Machine-learning estimates, not calculations

- ζ-Fe2N-type V₂C(110) deposited on WC-type ZrTe(10-11): surrogate r2SCAN+rVV10 work per unit area to separate the interface into two free surfaces 3.25 J/m^2
- Pm-3m LaMg(110) on F-43m YPtSb(110): surrogate r2SCAN+rVV10 (remark: this method failed a lab check: work of separation) work per unit area to separate the interface into two free surfaces 1.93 J/m^2